Neural-network predictions for known or invented materials

## CsYSiO<sub>4</sub> (P2<sub>1</sub>/m, #11), migration of the Y vacancy, ion charge: 1, path: the easiest
ML-r²SCAN on a learned potential's paths results
migration barrier: 2.1 eV

## osmium sesquisilicide (Pbcn, #60), In<sub>Si</sub>
ML-r²SCAN with HSE06 band edges results
remark: further charges may be stable
(0/-) level relative to the valence band maximum: 0.0 eV

## MgPbS2 (P3m1)
ML-DFT (r2SCAN) results
CBM effective mass: 0.4 m_e

## Ga4Sb3As (I-42m), Mg on Ga's site
ML-r²SCAN+rVV10 with HSE06 band edges results
remark: further charges may be stable
(0/-) level relative to the valence band maximum: 0.0 eV